Properties predicted by machine learning for materials that may not exist.

ML-r2SCAN+rVV10 with HSE06 band edges predicts that cubic TiIr3(100) on a rhombohedral Ga7Te10(01-12) substrate (remark: this method failed a lab check) has an electron barrier of 0.94 eV.
ML-r2SCAN+rVV10 with HSE06 band edges gives monoclinic MoTe2(001) on a trigonal CaCd2P2(0001) substrate (remark: this method failed a lab check) an electron barrier of 1.61 eV.
ML-r2SCAN+rVV10 with HSE06 band edges gives Fd-3m LaNi2(110) on P-3m1 Fe3Nb6O11(11-20) (remark: this method failed a lab check) an electron barrier of 0.62 eV.
ML-r2SCAN+rVV10 with HSE06 band edges gives Pm-3m MgAg(100) on Pm-3m KHgF3(100) (remark: this method failed a lab check) an electron barrier of -0.24 eV.
ML-r2SCAN+rVV10 with HSE06 band edges gives rhombohedral Ti8C5(0001) on a cubic CaF2(111) substrate (remark: this method failed a lab check) an electron barrier of 1.96 eV.
ML-r2SCAN+rVV10 with HSE06 band edges gives orthorhombic CrB(111) on a rhombohedral NaRhO2(10-14) substrate, coincidence cell 3 (remark: this method failed a lab check) an electron barrier of 1.81 eV.
ML-r2SCAN+rVV10 with HSE06 band edges gives orthorhombic HfSi(001) on a hexagonal ZnO(10-10) substrate (remark: this method failed a lab check) an electron barrier of -0.09 eV.
ML-r2SCAN+rVV10 with HSE06 band edges gives hexagonal V2GaC(10-10) on a cubic RbI(100) substrate (remark: this method failed a lab check) an electron barrier of 1.58 eV.
ML-r2SCAN+rVV10 with HSE06 band edges gives TiSi2(021) [Cmcm] on a trigonal CdAs2O6(10-12) substrate (remark: this method failed a lab check) an electron barrier of 0.13 eV.
ML-r2SCAN+rVV10 with HSE06 band edges predicts that hexagonal ScB2(10-11) on a tetragonal LaOF(001) substrate (remark: this method failed a lab check) has an electron barrier of 2.55 eV.
ML-r2SCAN+rVV10 with HSE06 band edges predicts that cubic CoSi2(111) on a monoclinic MgWO4(010) substrate (remark: this method failed a lab check) has an electron barrier of 0.46 eV.
ML-r2SCAN+rVV10 with HSE06 band edges predicts that F-43m NiMnSb(110) on R-3m Bi4Te3(10-14) (remark: this method failed a lab check) has an electron barrier of 0.06 eV.